# Values estimated by a neural network for materials that may not exist (not simulated directly)

Q: What does ML-r²SCAN+rVV10 give for Ga2 S5 Sr2 (space group No. 164)?
A: The bulk modulus B is 39.8 GPa.

Task: estimate the ML-r²SCAN result for Ag3 Nb1 O4 (space group No. 161).
Answer: bulk modulus B 70 GPa

Q: What does ML-r²SCAN give for CaFePd6 (space group Fm-3m)?
A: The bulk modulus B is 141 GPa.

Q: What does ML-r²SCAN+rVV10 give for Au1 Ca1 Pd2 (space group No. 166)?
A: The bulk modulus B is 114 GPa.